Output of a DFT surrogate (not simulated directly)

amorphous S<sub>41</sub>Sb<sub>27</sub>Te<sub>23</sub>Ge<sub>9</sub> was studied in ML-r²SCAN+rVV10 (remark: a learned potential made the glass), where its mass density equals 4.5 g cm⁻³.

Within ML-r²SCAN+rVV10, amorphous MgO-Ta<sub>2</sub>O<sub>5</sub>-TiO<sub>2</sub>-GeO<sub>2</sub> (29.4 mol% TiO<sub>2</sub>, 17.6 mol% Ta<sub>2</sub>O<sub>5</sub> and 9.4 mol% GeO<sub>2</sub>, balance MgO) (remark: a learned potential made the glass) is found to have a mass density of 5.4 g cm⁻³.

amorphous Se<sub>46</sub>Ge<sub>23</sub>Sb<sub>20</sub>Ag<sub>11</sub> was studied in ML-r²SCAN+rVV10 (remark: a learned potential made the glass), where its mass density equals 5.5 g cm⁻³.

Within ML-r²SCAN+rVV10, amorphous ZrO<sub>2</sub>-Nb<sub>2</sub>O<sub>5</sub> (31.6 mol% Nb<sub>2</sub>O<sub>5</sub>, balance ZrO<sub>2</sub>) (remark: a learned potential made the glass) is found to have a mass density of 5.0 g cm⁻³.